Estimated by a model fitted to DFT

1. ZrO2, Ru(i) with charge 0, monoclinic: ML-HSE06 migration barrier 2.51 eV
2. 4H-SiC, Mn_i(-1): ML-estimated HSE06 hopping barrier for long-range diffusion 2.43 eV